Approximate values from a learned model for possibly hypothetical materials

With ML-HSE06, we obtain for amorphous Si51La49 oxide (remark: a learned potential made the glass) a predicted band gap including tail states of 5.72 eV.

Calculations on tetragonal Cu2ZnSiTe4(001) covered by orthorhombic AuSn4(010) with ML-r2SCAN+rVV10 with HSE06 band edges (remark: this method failed a lab check) yield an electron barrier height of 0.41 eV.